Machine-learning estimates, not calculations

1. zinc-blende cadmium(II) telluride, Feᵢ-Zr(Cd) associate: surrogate HSE06 hybrid DFT binding energy (positive if they attract) (Zr_Cd(0) + Fe_i(0) → Zr_Cd–Fe_i(0)) 0.33 eV
2. zinc-blende InP (space group F-43m), Ti on In's site next to interstitial Ni: estimated HSE06 hybrid DFT binding energy (positive if they attract) (Ti_In(+1) + Ni_i(0) → Ti_In–Ni_i(+1)) 0.16 eV
3. zincite (zinc monoxide), Cᵢ-Ga(Zn) associate: ML-estimated HSE06 hybrid DFT binding energy (positive if they attract) (Ga_Zn(+1) + C_i(0) → Ga_Zn–C_i(+1)) 0.06 eV
4. β-gallium sesquioxide (space group C2/m), diffusion of Ga-site Sb via Ga vacancies, q=-1: ML-estimated r2SCAN meta-GGA migration barrier 2.72 eV
5. rutile SnO2 (space group P42/mnm), Ti on Sn's site next to a vacancy of Sn: surrogate HSE06 hybrid DFT (remark: shallow levels aren't counted) transition level above valence band (0/-1) 1.81 eV
6. diamond cubic elemental silicon, Feᵢ-Zn(Si) associate: surrogate HSE06 hybrid DFT (remark: shallow levels aren't counted) transition level above valence band (+1/0) 0.15 eV
7. bixbyite diindium trioxide (space group Ia-3), Feᵢ-Nb(In) associate: surrogate HSE06 hybrid DFT binding energy (positive if they attract) (Nb_In(+2) + Fe_i(+2) → Nb_In–Fe_i(+4)) -1.23 eV
8. sapphire (aluminum(III) oxide), Cuᵢ-Clᵢ associate: ML-HSE06 hybrid DFT (remark: shallow levels aren't counted) transition level above valence band (+3/+2) 2.03 eV
9. beta-Si3N4 (space group P63/m), Mg on Si's site next to Sn on Si's site: ML-estimated HSE06 hybrid DFT (remark: shallow levels aren't counted) transition level above valence band (-2/-4) 4.94 eV
10. monoclinic zirconium(IV) oxide (space group P2₁/c), diffusion of interstitial Fe, q=+2: ML-HSE06 hybrid DFT migration barrier 3.2 eV
11. MgO (space group Fm-3m), Ti on Mg's site next to Y on Mg's site: ML-HSE06 hybrid DFT binding energy (positive if they attract) (Ti_Mg(0) + Y_Mg(0) → Ti_Mg–Y_Mg(0)) 0.48 eV
12. monoclinic hafnium(IV) oxide (space group P2₁/c), Zr(Hf)-P(Hf) associate: estimated HSE06 hybrid DFT (remark: shallow levels aren't counted) transition level above valence band (+1/-1) 4.04 eV